Estimates for ideal, clean interfaces

Calculations on I4/mcm SrS2(001) on Pa-3 ZnSe2(100) with ML-r2SCAN+rVV10 yield a work of separation of 0.65 J/m2. Calculations on Li₂S(111) [Fm3̄m]/InP(111)A [F4̄3m] with ML-r2SCAN+rVV10 yield a work of separation of 0.79 J/m2. Calculations on V₂AlC(0001) [P6₃/mmc]/CuPN₂(100) [I4̄2d] with ML-r2SCAN+rVV10 (remark: this method failed a lab check: work of separation) yield a work of separation of 3.75 J/m2. With ML-r2SCAN+rVV10, we obtain for RbYS₂(101̄4) [R3̄m]/CuI(110) [F4̄3m] a work of separation of 0.53 J/m2. With ML-r2SCAN+rVV10, we obtain for MoP(101̄0) [P6̄m2]/LaMg₂(111) [Fd3̄m] a work of separation of 3.12 J/m2. Calculations on Im-3m W(100) on R-3m BaGeF6(01-12) with ML-r2SCAN+rVV10 (remark: this method failed a lab check: work of separation) yield a work of separation of 1.29 J/m2. With ML-r2SCAN+rVV10, we obtain for Zr₂Si(001) [I4/mcm]/ZnF₂(100) [P4₂/mnm] (remark: this method failed a lab check: work of separation) a work of separation of 2.8 J/m2. With ML-r2SCAN+rVV10, we obtain for Im-3m Na(111) on Pm-3n Nb3Ge(110) a work of separation of 1.35 J/m2. With ML-r2SCAN+rVV10, we obtain for Mo₂N(100) [I4₁/amd]/Li₃P(101̄0) [P6₃/mmc] (remark: this method failed a lab check: work of separation) a work of separation of 1.22 J/m2. With ML-r2SCAN+rVV10, we obtain for V(111) [Im3̄m]/Fe₃Al₂Si₄(001) [Cmcm] a work of separation of 5.14 J/m2. Calculations on P-3m1 HfS2(0001) on R-3m RbLaS2(10-14) with ML-r2SCAN+rVV10 yield a work of separation of 0.37 J/m2. With ML-r2SCAN+rVV10, we obtain for TiTc(100) [Pm3̄m]/ScPt(110) [Pm3̄m] a work of separation of 3.51 J/m2.